The numbers that follow are not calculations or measurements: all are machine-learned estimates of what the specified method would give. Some random noise has been added.

In the estimated r2SCAN description of Te on a host lattice site sitting between the PtGa2 (fluorite type) film and the Si(111) surface (remark: an idealized interface), the interfacial segregation energy (energy at the preferred interface site, taking the semiconductor interior as zero) is about -1.7 eV.
Note on the interface between Cu(001) and rock salt-type VN(110) containing S impurities at 1.1e15 cm⁻² (remark: not checked against measurements): interfacial work of separation (both surfaces relaxed, impurity retained by the one that binds it more strongly) with estimated r2SCAN is 1.59 J/m².
This section concerns an interface between FeGe and Ge(001) containing the Zn_Ge substitutional defect (remark: an idealized interface), whose interfacial segregation energy (energy at the preferred interface site, taking the semiconductor interior as zero) in estimated r2SCAN is about -0.5 eV.
If you need the relaxed adhesion energy (work per area to split the interface, minimized over which surface keeps the impurity) for PtSi(011) (MnP structure) coated with TiN(001), with S at a dose of 2.6e14 cm^-2 at the boundary (remark: not checked against measurements), estimated r2SCAN gives 0.5 J/m2.
The estimated r2SCAN+rVV10 result for the relaxed film-substrate work of separation of the interface between Fe(110) and delafossite-type PtCoO2(11-20) containing Cl at a coverage of 0.75 ML (remark: this method has passed no lab check, and failed one on pairs that react) is 0.9 J/m2.
System: an interstitial S atom at the boundary between Si(111) and a film of La4Rh3 (relaxed from COD 1541074) (remark: an idealized interface); functional: estimated r2SCAN; dopant segregation energy: -2.6 eV.
Using estimated HSE06, we find that the binding energy (cost of moving the two defects far apart, all species neutral) for the first-neighbour pair formed by a substitutional Cr atom and Cl substituting for Ge in germanium is 1.89 eV.
Method: estimated HSE06; property: pair dissociation energy (energy needed to split the neutral pair into isolated neutral defects); structure: substitutional Al on the Ge site in the first coordination shell of substitutional S on the Ge site in SiGe; value: 1.6 eV.
The short answer is that the estimated HSE06 neutral binding energy (referenced to the two isolated neutral defects, positive if pairing is favoured) for an interstitial Co atom next to a single Ta atom replacing Ge in germanium is 1.42 eV.
Estimated r2SCAN puts the separation energy per unit area (after relaxation, impurity kept on the side that minimizes the energy) for the Cu(111)/B-ended CuAl2-type Mo2B(001) stack with 4.9 S atoms per square nanometre between the layers (remark: not checked against measurements) at 1.03 J/m².
For one Hf atom in place of a host Ge atom next to a single Pt interstitial in Ge (Fd-3m), estimated HSE06 gives the association energy (energy released on pairing, with all species neutral) as about 2.4 eV.
This section concerns a complex of F at an interstitial site and a single Na interstitial at nearest-neighbour separation in Si, whose complex binding energy (sum of the two neutral formation energies minus that of the neutral pair) in estimated HSE06 is about 0.49 eV.
This section concerns a substitutional Sn atom at the buried interface of NiGa-covered Si(111) (remark: an idealized interface), whose segregation energy per atom (most stable interface position minus a position inside the semiconductor) in estimated r2SCAN is -0.4 eV.
We consider Re substituting for Si immediately neighbouring interstitial Nb in SiGe (F-43m), for which the estimated HSE06 association energy (energy released on pairing, with all species neutral) is about 2.2 eV.
System: substitutional F on the Si site and N occupying one Si site side by side in SiGe (F-43m); functional: estimated HSE06; neutral-pair binding energy: 1.0 eV.
Estimated HSE06 predicts the pairwise binding energy for bixbyite In2O3 with a single Sn atom replacing In sitting right next to a single vanadium interstitial (remark: all defects neutral) to be -0.4 eV.
